Estimated by a model fitted to DFT

## diamond cubic Si (Fd-3m), N on Si's site next to interstitial Si
ML-estimated HSE06 results
pair binding energy for N_Si^- + Si_i^0 → (N_Si–Si_i)^- (energy cost of separating the pair): 3.81 eV

## ZnGaInO4 (P2/m), tungsten–fluorine complex (W_Zn–F_O), long-range-ordered alloy
surrogate HSE06 results
pair binding energy for F_O^+ + W_Zn^+ + e⁻ → (F_O–W_Zn)^+ (energy cost of separating the pair): -0.13 eV

## α-Al2O3 (R-3c), sulfur–carbon complex (S_O–C_Al)
ML-estimated HSE06 results
pair binding energy for C_Al^+ + S_O^2+ → (C_Al–S_O)^3+ (energy cost of separating the pair): 1.8 eV

## low quartz (SiO2), fluorine–beryllium complex (F_i–Be_Si)
ML-HSE06 results
pair binding energy for Be_Si^2- + F_i^- → (Be_Si–F_i)^3- (energy cost of separating the pair): -1.7 eV

## 4H-SiC, zinc–chlorine complex (Zn_Si–Cl_C)
ML-estimated HSE06 results
pair binding energy for neutral defects (energy cost of separating the pair): 6.41 eV

## h-BN (P63/mmc), C on B's site next to interstitial Na
estimated HSE06 results
pair binding energy for EF = Ev + Eg/2 (energy cost of separating the pair): -0.59 eV

## wurtzite GaN (P63mc), gallium–beryllium complex (Ga_i–Be_Ga)
ML-predicted HSE06 results
pair binding energy for neutral defects (energy cost of separating the pair): 5.09 eV

## β-Si3N4 (P63/m), Be on Si's site next to a vacancy of Si
surrogate HSE06 results
pair binding energy for Be_Si^0 + V_Si^0 + h⁺ → (Be_Si–V_Si)^+ (energy cost of separating the pair): 2.06 eV

## ordered Hf0.5Zr0.5O2 (Pc), hydrogen–bromine complex (H_i–Br_O), long-range-ordered alloy
ML-estimated HSE06 results
pair binding energy for neutral defects (energy cost of separating the pair): 2.9 eV

## w-AlN, chlorine–carbon complex (Cl_N–C_N)
surrogate HSE06 results
pair binding energy for C_N^- + Cl_N^2+ → (C_N–Cl_N)^+ (energy cost of separating the pair): 1.23 eV

## monoclinic HfO2, titanium–tantalum complex (Ti_Hf–Ta_Hf)
surrogate HSE06 results
pair binding energy for n-type limit, EF = Ec (energy cost of separating the pair): -0.31 eV

## tetragonal GeO2, vacancy–sodium complex (V_Ge–Na_Ge)
estimated HSE06 results
pair binding energy for Na_Ge^2- + V_Ge^0 → (Na_Ge–V_Ge)^2- (energy cost of separating the pair): 1.81 eV

## diamond-cubic Ge (Fd-3m), Bi on Ge's site next to Zn on Ge's site
surrogate HSE06 results
pair binding energy for Bi_Ge^+ + Zn_Ge^2- → (Bi_Ge–Zn_Ge)^- (energy cost of separating the pair): 0.8 eV

## rutile (TiO2), sodium–boron complex (Na_i–B_Ti)
estimated HSE06 results
pair binding energy for neutral defects (energy cost of separating the pair): 3.33 eV

## 2H-MoS2 (P63/mmc), P on S's site next to interstitial Li
estimated HSE06 results
pair binding energy for neutral defects (energy cost of separating the pair): 2.02 eV

## monoclinic ZrO2, zirconium–chlorine complex (Zr_i–Cl_O)
ML-predicted HSE06 results
pair binding energy for Cl_O^- + Zr_i^- → (Cl_O–Zr_i)^2- (energy cost of separating the pair): 0.7 eV

## zincblende Si0.5Ge0.5, silicon–silver complex (Si_Ge–Ag_Si), long-range-ordered alloy
estimated HSE06 results
pair binding energy for neutral defects (energy cost of separating the pair): 0.68 eV

## monoclinic Ga2O3, lithium–scandium complex (Li_i–Sc_Ga)
estimated HSE06 results
pair binding energy for neutral defects (energy cost of separating the pair): 0.06 eV

## zincblende GaAs (F-43m), phosphorus–lutetium complex (P_As–Lu_Ga)
ML-estimated HSE06 results
pair binding energy for Lu_Ga^0 + P_As^0 → (Lu_Ga–P_As)^0 (energy cost of separating the pair): 0.12 eV

## fluorite CeO2, sodium–nitrogen complex (Na_i–N_O)
estimated HSE06 results
pair binding energy for N_O^- + Na_i^+ → (N_O–Na_i)^0 (energy cost of separating the pair): 0.39 eV

## cubic Y2O3 (Ia-3), Ga on Y's site next to a vacancy of O
estimated HSE06 results
pair binding energy for Ga_Y^0 + V_O^0 → (Ga_Y–V_O)^0 (energy cost of separating the pair): 1.09 eV